These calculated values have been blurred a little, so none is exact

crystal & symmetry & system & method & remark & result \\
\hline
zinc-blende boron nitride & #216 & diffusion of the Ca$_\text{B}$-V$_\text{B}$ complex, charge state -4 & approximate HSE06 hybrid DFT & - & energy barrier for three-dimensional migration 3.76 eV \\
aluminum nitride & - & Sc$_\text{Al}$–V$_\text{Al}$ complex & approximate HSE06 hybrid DFT & Sc_Al–v_Al can rearrange into a lower defect; v_Al can rearrange into a lower defect & binding energy (energy cost of separating the pair) for n-type limit, E$_{F}$ = E$_{c}$ 0.18 eV \\
m-hafnium oxide & - & Sn$_\text{Hf}$–Cu$_\text{i}$ complex & approximate HSE06 hybrid DFT & some electrons of Sn_Hf–Cu_i(-3) may be the host's own; the host may rearrange around Sn_Hf–Cu_i(-3) & trap level E$_{t}$ − E$_{v}$ (-1/-3) 4.95 eV \\
silicon & - & N$_\text{Si}$–Te$_\text{Si}$ complex & approximate HSE06 hybrid DFT & - & binding energy (energy cost of separating the pair) for p-type limit, E$_{F}$ = E$_{v}$ 1.09 eV \\
ordered ferroelectric Hf$_{0.5}$Zr$_{0.5}$O$_{2}$ & #7 & Pd interstitial migration, charge state 0 & approximate HSE06 hybrid DFT & - & migration energy along [1 0 0] 0.76 eV \\
sapphire (alumina) & - & Ga$_\text{Al}$–Ge$_\text{Al}$ complex & approximate HSE06 hybrid DFT & some electrons of Ga_Al–Ge_Al(-3) may be the host's own & trap level E$_{t}$ − E$_{v}$ (-1/-3) 7.81 eV \\
4H-silicon carbide & #186 & O$_\text{C}$–S$_\text{C}$ complex & approximate HSE06 hybrid DFT & - & binding energy (energy cost of separating the pair) for neutral pair from neutral constituents 0.97 eV \\
2H-molybdenum disulfide & - & C$_\text{S}$–W$_\text{Mo}$ complex & approximate HSE06 hybrid DFT & - & binding energy (energy cost of separating the pair) for C$_\text{S}^{-1}$ + W$_\text{Mo}^{0}$ → (C$_\text{S}$–W$_\text{Mo}$)$^{-1}$ -0.12 eV \\